YCu4Mg [F-43m] was studied in ML-DFT-r2SCAN, where its plasma frequency equals 4.6 eV. Si at the As position (Si_As) in CsAsSe2 [#61] was studied in ML-r2SCAN+rVV10 with HSE06 band edges (remark: further charges may be stable), where its transition level above valence band (0/-1) equals 0.9 eV. B9PdN5O7 [#2] was studied in ML-DD-RSH-CAM with spin-orbit coupling, where its estimated band gap equals 5.2 eV. Within ML-DFT-r2SCAN, the (110) surface of ZrHfZn2 [Fm-3m] is found to have a work function of 4.2 eV.